{"formula": "Ca15PoS14", "sg": "Immm", "case": "neutral S vacancy, S-rich", "xc": "ML-r2SCANh", "defect formation energy [eV]": 5.38}
{"formula": "PdSn3", "sg": "Cmce", "case": "point defect V_Pd^0, in the palladium-rich limit", "xc": "ML-r²SCAN", "defect formation energy [eV]": 1.69}
{"formula": "TlGeSe3", "sg": "Pbca", "case": "point defect V_Se^0, in the selenium-rich limit", "xc": "ML-r²SCAN", "defect formation energy [eV]": 0.87}
{"formula": "Ba2CsCu3O6", "sg": "P4/mmm", "case": "neutral O vacancy, O-rich", "xc": "ML-r²SCAN", "defect formation energy [eV]": 1.44}
{"formula": "Tl2Ag2ThTe4", "sg": "P4_2/mcm", "case": "point defect V_Ag^0, in the silver-rich limit", "xc": "ML-r2SCAN+rVV10", "defect formation energy [eV]": 0.61}
{"formula": "RhPtZnGa", "sg": "F-43m", "case": "point defect V_Rh^0, in the rhodium-rich limit", "xc": "ML-r²SCAN", "defect formation energy [eV]": 0.37}
{"formula": "FeScTiO5", "sg": "C2/m", "case": "point defect V_O^0, in the oxygen-rich limit", "xc": "ML-r2SCAN+U", "defect formation energy [eV]": 4.15}
{"formula": "ordered Ga0.5Al0.5As", "sg": "P-4m2", "case": "point defect V_As^0, in the arsenic-rich limit", "xc": "ML-r2SCAN+rVV10", "defect formation energy [eV]": 4.27}
{"formula": "BaSiO3", "sg": "C2/c", "case": "point defect V_O^0, in the oxygen-rich limit", "xc": "ML-r2SCAN0", "defect formation energy [eV]": 5.79}
{"formula": "YSc4S5", "sg": "Immm", "case": "point defect V_Y^0, in the yttrium-rich limit", "xc": "ML-r2SCAN+rVV10", "defect formation energy [eV]": 1.18}
{"formula": "CaZnS2", "sg": "Cmc2_1", "case": "point defect V_S^0, in the sulfur-rich limit", "xc": "ML-r²SCAN", "defect formation energy [eV]": 3.62}
{"formula": "MgSn3Se4", "sg": "R-3m", "case": "point defect V_Se^0, in the selenium-rich limit", "xc": "ML-r2SCAN+rVV10", "defect formation energy [eV]": 2.41}
{"formula": "cuspidine-type Gd4Ga2O9", "case": "point defect V_O^0, in the oxygen-rich limit", "xc": "ML-r²SCAN", "defect formation energy [eV]": 4.42}
{"formula": "ordered Cs0.25K0.5Li0.25Ge0.5Si0.5", "sg": "Cmcm", "case": "point defect V_Si^0, in the silicon-rich limit", "xc": "ML-r²SCAN", "defect formation energy [eV]": 1.60}
{"formula": "Nd2Ir2O7", "sg": "Fd-3m", "case": "point defect V_O^0, in the oxygen-rich limit", "xc": "ML-GGA-PBEsol", "defect formation energy [eV]": 3.74}
{"formula": "YRhO3", "sg": "Pnma", "case": "point defect V_O^0, in the oxygen-rich limit", "xc": "ML-r²SCAN", "defect formation energy [eV]": 3.90}
{"formula": "YAuO3", "sg": "Pbcm", "case": "neutral O vacancy, O-rich", "xc": "ML-r²SCAN", "defect formation energy [eV]": 2.38}
{"formula": "MoGeO3", "sg": "R-3", "case": "point defect V_O^0, in the oxygen-rich limit", "xc": "ML-r²SCAN", "defect formation energy [eV]": 4.59}
{"formula": "CaCuAs2O7", "sg": "P1", "case": "point defect V_As^0, in the arsenic-rich limit", "xc": "ML-r²SCAN", "defect formation energy [eV]": 7.57}
{"formula": "PbTm2S4", "sg": "P31c", "case": "point defect V_S^0, in the sulfur-rich limit", "xc": "ML-HSE", "defect formation energy [eV]": 3.72}
{"formula": "Y6CdCu2GeSe10S3", "sg": "P21", "case": "neutral Cd vacancy, Cd-rich", "xc": "ML-r²SCAN", "defect formation energy [eV]": 1.99}
{"formula": "Li3Ba4ZrSi4", "sg": "P-42m", "case": "point defect V_Ba^0, in the barium-rich limit", "xc": "ML-r2SCAN+rVV10", "defect formation energy [eV]": 2.51}
{"formula": "Gd2FeSbO7", "sg": "Imma", "case": "point defect V_Gd^0, in the gadolinium-rich limit", "xc": "ML-r2SCAN+U", "defect formation energy [eV]": 12.28}
{"formula": "Sc3SnC", "sg": "Pm-3m", "case": "point defect V_C^0, in the carbon-rich limit", "xc": "ML-r²SCAN", "defect formation energy [eV]": 2.63}